Surrogate-model predictions

## m-HfO2, vanadium interstitial paired with an As dopant on a Hf site
ML-predicted HSE06 hybrid DFT results
remark: shallow levels aren't counted
charge-state transition level (1−/0) referenced to the VBM: 4.08 eV

## diamond cubic Si (Fd-3m), interstitial O next to interstitial vanadium (V, which isn't a vacancy)
surrogate HSE06 hybrid DFT results
remark: shallow levels aren't counted
charge-state transition level (1+/2+) referenced to the VBM: 0.22 eV

## molybdenite (MoS2) (P63/mmc, no. 194), Co_i-F_S pair
surrogate HSE06 hybrid DFT results
remark: shallow levels aren't counted
charge-state transition level (1−/0) referenced to the VBM: 1.42 eV

## HfSiO4 (I41/amd), Si on Hf's site next to Ta on Hf's site
ML-HSE06 hybrid DFT results
remark: shallow levels aren't counted
charge-state transition level (1+/2+) referenced to the VBM: 0.32 eV

## zinc-blende InP, Be_i-Ti_In pair
ML-estimated HSE06 hybrid DFT results
remark: shallow levels aren't counted
charge-state transition level (1+/2+) referenced to the VBM: 1.14 eV

## wurtzite AlN (P63mc, no. 186), Mn_Al-In_Al pair
ML-predicted HSE06 hybrid DFT results
remark: shallow levels aren't counted
charge-state transition level (1−/0) referenced to the VBM: 2.38 eV

## sinoite (Si2N2O), Mg_Si-Ga_N pair
ML-predicted HSE06 hybrid DFT results
remark: shallow levels aren't counted
charge-state transition level (0/1+) referenced to the VBM: 2.4 eV

## C (Fd-3m, no. 227), S_C-In_C pair
ML-HSE06 hybrid DFT results
remark: shallow levels aren't counted
charge-state transition level (0/1+) referenced to the VBM: 3.89 eV

## cubic GaP, Na_i-Zr_Ga pair
ML-estimated HSE06 hybrid DFT results
remark: shallow levels aren't counted
charge-state transition level (1+/2+) referenced to the VBM: 1.43 eV

## rutile SnO2 (P42/mnm, no. 136), Zr_Sn-Na_Sn pair
estimated HSE06 hybrid DFT results
remark: shallow levels aren't counted
charge-state transition level (1−/0) referenced to the VBM: 0.82 eV

## tetragonal SrTiO3 (I4/mcm), Br on O's site next to a vacancy of O
estimated HSE06 hybrid DFT results
remark: shallow levels aren't counted
charge-state transition level (3+/5+) referenced to the VBM: 0.45 eV

## CuAu-I ordered GaInAs2 (P-4m2, no. 115), Si_In-Fe_Ga pair, chemically ordered alloy
ML-HSE06 hybrid DFT results
remark: shallow levels aren't counted
charge-state transition level (0/1+) referenced to the VBM: 0.09 eV

## hexagonal La2O3 (P-3m1), Li on La's site next to a vacancy of La
ML-HSE06 hybrid DFT results
remark: shallow levels aren't counted
charge-state transition level (5−/3−) referenced to the VBM: 2.02 eV

## wurtzite GaN (P63mc, no. 186), Be_i-P_Ga pair
estimated HSE06 hybrid DFT results
remark: shallow levels aren't counted
charge-state transition level (0/2+) referenced to the VBM: 2.97 eV

## 3C-SiC (F-43m), B on C's site next to interstitial Cu
ML-estimated HSE06 hybrid DFT results
remark: shallow levels aren't counted
charge-state transition level (0/1+) referenced to the VBM: 0.31 eV

## ZnTe (F-43m, no. 216), Sr_Zn-Ge_Zn pair
ML-predicted HSE06 hybrid DFT results
remark: shallow levels aren't counted
charge-state transition level (0/2+) referenced to the VBM: 0.85 eV

## α-Al2O3 (R-3c), Hf on Al's site next to Li on Al's site
estimated HSE06 hybrid DFT results
remark: shallow levels aren't counted
charge-state transition level (0/1+) referenced to the VBM: 0.86 eV

## cubic Y2O3 (Ia-3, no. 206), Na_Y-Mg_Y pair
ML-estimated HSE06 hybrid DFT results
remark: shallow levels aren't counted
charge-state transition level (2−/1−) referenced to the VBM: 1.65 eV

## 2H-WSe2 (P63/mmc, no. 194), Lu_W-Ca_W pair
estimated HSE06 hybrid DFT results
remark: shallow levels aren't counted
charge-state transition level (2−/1−) referenced to the VBM: 0.88 eV

## wurtzite ZnO, C_i-V_O pair
estimated HSE06 hybrid DFT results
remark: shallow levels aren't counted
charge-state transition level (1+/2+) referenced to the VBM: 1.66 eV

## rutile GeO2, Cl_i-F_O pair
ML-estimated HSE06 hybrid DFT results
remark: shallow levels aren't counted
charge-state transition level (0/2+) referenced to the VBM: 2.42 eV

## rhombohedral AlLaO3 (R-3c, no. 167), V_La-Sc_Al pair
surrogate HSE06 hybrid DFT results
remark: shallow levels aren't counted
charge-state transition level (0/1+) referenced to the VBM: 0.34 eV

## zinc-blende SiGe, P_Ge-F_Ge pair, chemically ordered alloy
ML-estimated HSE06 hybrid DFT results
remark: shallow levels aren't counted
charge-state transition level (1−/0) referenced to the VBM: 1.03 eV

## monoclinic Ga2O3, S_O-Na_Ga pair
ML-HSE06 hybrid DFT results
remark: shallow levels aren't counted
charge-state transition level (2+/4+) referenced to the VBM: 1.89 eV